compound  theory  remark  estimated Tauc optical gap [eV]
Si0.53B0.28Sr0.19O1.67 glass  ML-r2SCAN with HSE06's shift  a learned potential made the glass; this method failed a lab check  6.81
Ta0.65Hf0.13Ti0.12Ge0.1O2.33 glass  ML-r2SCAN with HSE06's shift  a learned potential made the glass; this method failed a lab check  4.54
silicon lanthanum tantalum oxynitride glass (Si0.41La0.33Ta0.26O1.631N0.222)  ML-r2SCAN with HSE06's shift  a learned potential made the glass; this method failed a lab check  4.48
amorphous Sn46In45W9 oxide  ML-r2SCAN with HSE06's shift  a learned potential made the glass; this method failed a lab check  2.75
amorphous Ge55Sb31Se14  ML-r2SCAN with HSE06's shift  a learned potential made the glass; this method failed a lab check  0.27
SiTiZrOx glass (Si:Ti:Zr = 90:9:1)  ML-r2SCAN with HSE06's shift  a learned potential made the glass; this method failed a lab check  5.23
Al0.58La0.42Ox glass  ML-r2SCAN with HSE06's shift  a learned potential made the glass; this method failed a lab check  5.80
B0.45Si0.28Y0.27O1.64 glass  ML-r2SCAN with HSE06's shift  a learned potential made the glass; this method failed a lab check  6.68
germanium lanthanum silicon hafnium oxynitride glass (Ge0.78La0.08Si0.08Hf0.06O1.524N0.29)  ML-r2SCAN with HSE06's shift  a learned potential made the glass; this method failed a lab check  4.14
amorphous Al49Ta43Ti8 oxide  ML-r2SCAN with HSE06's shift  a learned potential made the glass; this method failed a lab check  4.57
Ti0.79Sr0.21Ox glass  ML-r2SCAN with HSE06's shift  a learned potential made the glass; this method failed a lab check  4.20
amorphous Si78B14Ca8 oxynitride with 73% N  ML-r2SCAN with HSE06's shift  a learned potential made the glass; this method failed a lab check  4.69
Ca0.45Al0.34Si0.21O1.38 glass  ML-r2SCAN with HSE06's shift  a learned potential made the glass; this method failed a lab check  5.73
amorphous Si32As7Te34Se27  ML-r2SCAN with HSE06's shift  a learned potential made the glass; this method failed a lab check  1.50
amorphous B87Fe13 oxide  ML-r2SCAN with HSE06's shift  a learned potential made the glass; this method failed a lab check  5.31
amorphous Ge55As20Te25  ML-r2SCAN with HSE06's shift  a learned potential made the glass; this method failed a lab check  0.35
Al0.82Zr0.18Ox glass  ML-r2SCAN with HSE06's shift  a learned potential made the glass; this method failed a lab check  5.60
S0.67Ge0.2Sb0.13 glass  ML-r2SCAN with HSE06's shift  a learned potential made the glass; this method failed a lab check  2.33
amorphous Y38Ga32Ti30 oxide  ML-r2SCAN with HSE06's shift  a learned potential made the glass; this method failed a lab check  4.49
silicon boron calcium oxynitride glass (Si0.65B0.28Ca0.07O1.324N0.311)  ML-r2SCAN with HSE06's shift  a learned potential made the glass; this method failed a lab check  5.82
hafnium zirconium magnesium oxynitride glass (Hf0.45Zr0.33Mg0.22O1.599N0.12)  ML-r2SCAN with HSE06's shift  a learned potential made the glass; this method failed a lab check  4.41
La0.71Si0.15B0.14O1.58 glass  ML-r2SCAN with HSE06's shift  a learned potential made the glass; this method failed a lab check  5.49
Te0.56Ge0.2Se0.17In0.07 glass  ML-r2SCAN with HSE06's shift  a learned potential made the glass; this method failed a lab check  0.73
Se0.67As0.23Ge0.1 glass  ML-r2SCAN with HSE06's shift  a learned potential made the glass; this method failed a lab check  1.69